ML estimates for known or invented materials

We ran ML-r2SCAN meta-GGA on Ru5Si3 (space group Pbam) and found that its ħω_p is 2.9 eV. We ran ML-r2SCAN meta-GGA on MnCo3Ge2 (space group Pmma) and found that its ħω_p is 3.4 eV. When AlRh3Ga2 (space group P-3m1) is calculated with ML-r2SCAN meta-GGA, the ħω_p is 4.7 eV. When Fe2VSe3 (space group Cmcm) is calculated with ML-r2SCAN meta-GGA, the ħω_p is 0.8 eV. We ran ML-r2SCAN meta-GGA on Y4SnPSb (space group Cmcm) and found that its ħω_p is 2.2 eV. We ran ML-r²SCAN+rVV10 on Cu3SbTe2 (space group Immm) and found that its ħω_p is 4.8 eV. We ran ML-r2SCAN meta-GGA on Pd9GaP2 (space group P4/mmm) and found that its ħω_p is 2.9 eV. We ran ML-r2SCAN meta-GGA on Ag2Au2Zn (space group Cmc2_1) and found that its ħω_p is 6.6 eV. When Ca3Ni2Zn2P4 (space group P-3m1) is calculated with ML-r2SCAN meta-GGA, the ħω_p is 3.4 eV. We ran ML-r2SCAN meta-GGA on TmZr3Ta3SnRu4 (space group Pmmm) and found that its ħω_p is 3.1 eV. When Te48Ir8RuPt7 (space group P4/mmm) is calculated with ML-r²SCAN+rVV10, the ħω_p is 2.6 eV. When ZnY2Si2 (space group P4/mbm) is calculated with ML-r2SCAN meta-GGA, the ħω_p is 3.0 eV. We ran ML-r2SCAN meta-GGA on Mn3Co2Ge5 (space group P2_12_12_1) and found that its ħω_p is 1.9 eV. When Ag3B2Se4 (space group C2/m) is calculated with ML-r²SCAN+rVV10, the ħω_p is 2.3 eV. When SrPt2Al3 (space group P6/mmm) is calculated with ML-r2SCAN meta-GGA, the ħω_p is 5.1 eV. When SrMg7Ga2Cu2 (space group R-3m) is calculated with ML-r2SCAN meta-GGA, the ħω_p is 4.4 eV.